Rough figures, taken from calculations and perturbed at random.

For reference, the approximate DFT (r2SCAN) segregation energy per defect for a Σ11(113) grain boundary in Cu with O in hole 1, in a 3-fold cell is -0.64 eV.
Note that the approximate DFT (r2SCAN) segregation energy (from the interior of Ge) for substitutional Sn on Ge or Si sites at the Ge/Si(001) interface (0.84 × 10¹⁴ atoms per square centimeter) is about -0.05 eV.
With the approximate PBE0 functional, the transition level above valence band (-1/-2) for Al on Si's site next to Si on Hf's site in HfSiO4 (I41/amd) (remark: Al_Si–Si_Hf can rearrange into a lower defect) works out to 5.87 eV.
Property: segregation energy (from the interior of Ge); system: Tl in place of Ge at the interface of GaAs on Ge(001) (1.55×10¹⁴ per cm²); approximate hybrid DFT (HSE06) value: -0.6 eV.
Our approximate r2SCAN (VASP) estimate of the segregation energy per defect for a Σ27(115) CSL boundary in cobalt with interstices 1 and 3 each occupied by H and the tight-site host atom replaced by Si is -0.23 eV.
In the approximate PBE0 description of an Al–Zr defect pair (Al(Sc)–Zr(Sc)) in C-type scandium oxide, the transition level above valence band (+1/0) is 5.44 eV.
